Approximate values: calculated results with some random noise added.

Here the band offset VBM(CsAgO) − VBM(PtS2) for the CsAgO(110) [I4/m]/PtS2(0001) [P-3m1] heterojunction is given by approximate r²SCAN+rVV10 with HSE06 band edges as -0.20 eV.
As for KNbO3/SrHf0.5Sn0.5O3 on SrHf0.5Sn0.5O3(001), the band offset VBM(KNbO3) − VBM(SrHf0.5Sn0.5O3) with approximate dielectric-dependent hybrid + SOC comes out at about 0.84 eV.
If approximate DFT-HSE06 is used for the interface of In0.5Ga0.5As on InP(001), the resulting band offset VBM(In0.5Ga0.5As) − VBM(InP) is 0.37 eV.
If approximate r²SCAN+rVV10 with HSE06 band edges is used for the CdGeAs2(110) [I-42d]/WS2(0001) [P63/mmc] heterojunction, the resulting band offset VBM(CdGeAs2) − VBM(WS2) is about 0.3 eV.
Within the approximate DFT-HSE06 approximation, the E_b (positive if bound) for neutral defects for Zr on Ga's site next to interstitial O in β-Ga2O3 (C2/m) takes the value 1.8 eV.
With exchange and correlation described by approximate r²SCAN with HSE06 band edges, the hole barrier height for ScSn2 on Ge(110) (remark: this method failed its lab check) is about 0.18 eV.
With exchange and correlation described by approximate DFT-r2SCAN, the rigid work of separation for a-Al2O3 covered by SrTi (remark: a learned potential made the glass) is about 2.33 J m⁻².
In this work, the (2+/1+) level's depth below the conduction band minimum for a nearest-neighbor S_{O}–Al_{Si} pair in α-quartz SiO2 at the approximate DFT-HSE06 level is 6.5 eV.
Checked the approximate DFT-HSE06 (1+/0) level relative to the valence band maximum for a nearest-neighbor Te_{Si}–Sn_{Si} pair in diamond cubic Si and got 1.07 eV.
The approximate DFT-HSE06 (1+/0) level's depth below the conduction band minimum for a nearest-neighbor Li_{i}–Ti_{Hf} pair in monoclinic HfO2 is about 2.88 eV.
Modelling a TiRh3 contact on AlN(000-1) (remark: this method failed its lab check) with approximate r²SCAN with HSE06 band edges, one finds that the electron barrier height is 3.27 eV.
